According to ML-r2SCAN+U, rock salt nickel monoxide(110) (from the bulk band edges) has an ionization energy of 5.76 eV.

According to ML-HSE06 hybrid DFT, monoclinic Nb2TeBr3(20-1) [C2/m, no. 12] (from the bulk band edges) has an ionization energy of 5.01 eV.